# Neural-network predictions for materials that may not exist

We ran ML-r²SCAN+rVV10 with HSE06 band edges on a hexagonal YSi2(10-11) contact on RuSi(100) (remark: this method failed a lab check) and found that its barrier height ΦBn is 0.42 eV. We ran ML-r²SCAN+rVV10 with HSE06 band edges on a Si-on-As substitution in monoclinic BaAs2 (Pc, no. 7) (growth conditions most conducive to defect formation) (remark: further charges may be stable) and found that its defect formation enthalpy with the Fermi energy at midgap is 1.38 eV.